# Neural-network predictions for materials that may not exist (not calculations)

* C6H17Sn2Mo3O5S2 [P21]: ML-r2SCAN+rVV10 shifted to the HSE06 gap optical absorption edge at 10 μm⁻¹ (direct transitions only) 3.08 eV
* C4H6O2S4 [P-1]: ML-r2SCAN+rVV10 shifted to the HSE06 gap optical absorption edge at 10 μm⁻¹ (direct transitions only) 4.54 eV
* Rb4Mg3CaF12 [Im-3m]: ML-r2SCAN+U shifted to the HSE06 gap optical absorption edge at 10 μm⁻¹ (direct transitions only) 10.03 eV
* NaNpCl4 [C2/c]: ML-r2SCAN+U shifted to the HSE06 gap optical absorption edge at 10 μm⁻¹ (direct transitions only) 4.86 eV
* Tl4NpSe4 [C2/m]: ML-r2SCAN+rVV10 shifted to the HSE06 gap optical absorption edge at 10 μm⁻¹ (direct transitions only) 2.33 eV
* Sr4Co2BiB3O12 [P3]: ML-r2SCAN shifted to the HSE06 gap optical absorption edge at 10 μm⁻¹ (direct transitions only) 5.00 eV
* Sr3B2As4 [Pnnm]: ML-r2SCAN+rVV10 shifted to the HSE06 gap optical absorption edge at 10 μm⁻¹ (direct transitions only) 2.31 eV
* Ba2(CN2)I2 [C2/m]: ML-r2SCAN+rVV10 shifted to the HSE06 gap optical absorption edge at 10 μm⁻¹ (direct transitions only) 5.36 eV
* K4Tl2PbSeS7 [Fddd]: ML-r2SCAN+rVV10 shifted to the HSE06 gap optical absorption edge at 10 μm⁻¹ (direct transitions only) 2.39 eV
* C24H22Ca2O12P4 [P-1]: ML-r2SCAN+rVV10 shifted to the HSE06 gap optical absorption edge at 10 μm⁻¹ (direct transitions only) 4.57 eV
* Al2Ge3N4 [P21]: ML-r2SCAN shifted to the HSE06 gap optical absorption edge at 10 μm⁻¹ (direct transitions only) 3.06 eV
* K2PtI2Br4 [I4/mmm]: ML-r2SCAN+rVV10 shifted to the HSE06 gap optical absorption edge at 10 μm⁻¹ (direct transitions only) 2.44 eV